Machine-learning estimates, not calculations

At the estimated HSE06 level, Ga on Zr's site next to Sn on Zr's site in monoclinic ZrO2 in P21/c shows a binding energy (positive if they attract) (Ga_Zr(-1) + Sn_Zr(0) → Ga_Zr–Sn_Zr(-1)) of 0.17 eV.